Every entry in this file is a machine-learned estimate of what the listed functional would return, not a calculated or measured result. Some random noise has been added.

The segregation energy (energy change on moving the dopant from inside the semiconductor to its most stable interface site) obtained with ML-predicted r²SCAN for an interstitial N atom at the a-TiO$_2$/Ge (100) interface (remark: an idealized interface; a learned potential made the glass) is about -1.50 eV.
For a system consisting of the P_Si substitutional defect at the boundary between Si (100) and a film of Nb (remark: an idealized interface), the ML-predicted r²SCAN best-site segregation energy is -0.93 eV.
The ML-predicted r²SCAN number for the dopant segregation energy of a substitutional P atom at the junction of Y$_5$Ge$_3$ and Si (100) (remark: an idealized interface) is -1.11 eV.
For reference, the ML-predicted r²SCAN interfacial dopant segregation energy for substitutional Be on the Si site at the junction of Re$_2$P (relaxed from COD 9009204) and Si (100) (remark: an idealized interface) is -2.20 eV.
For the Pt$_2$Sn$_3$ (relaxed from COD 1522860)/Si (110) interface with a single P atom replacing Si (remark: an idealized interface), we find the ML-predicted r²SCAN segregation energy (best interface site versus semiconductor bulk, negative values favour pile-up) to be -0.94 eV.
Our ML-predicted r²SCAN estimate of the interfacial dopant segregation energy for the NiSi/SiGe (110) interface with the Nb interstitial (remark: an idealized interface) is about -1.4 eV.
Modelling a single N atom replacing Si at the junction of NiGa (CsCl type) and SiGe (110) (remark: an idealized interface) with ML-predicted r²SCAN, one finds that the dopant segregation energy (positive if the dopant prefers the semiconductor interior to every interface site) is -1.9 eV.
The ML-predicted r²SCAN value of the segregation energy (negative when the best interface site is more stable than a site inside the semiconductor) for a single Ni interstitial at the CuTe/Si (110) interface (remark: an idealized interface) is -1.6 eV.
Within ML-predicted r²SCAN, the best-site segregation energy (interface minus semiconductor interior) for substitutional N on the Ge site at the interface that Ge (111) forms with Zr$_3$Si$_2$ (U3Si2 type) (remark: an idealized interface) comes to -4.4 eV.
Using ML-predicted r²SCAN, we find that the interface segregation energy for the O_i defect where Zr$_3$Cu$_4$Si$_2$ meets Si (110) (remark: an idealized interface) is -1.3 eV.
The table lists the ML-predicted r²SCAN segregation energy (best interface site versus semiconductor bulk, negative values favour pile-up) for the TiB (relaxed from COD 9008946)/Si (100) heterointerface hosting B at a site normally held by Si (remark: an idealized interface) as about -1.3 eV.
For B on a host lattice site where a-B$_{0.9}$Hf$_{0.1}$O$_{1.55}$ meets Si (100) (remark: an idealized interface; a learned potential made the glass), we find the ML-predicted r²SCAN segregation energy per dopant atom to be 0.2 eV.
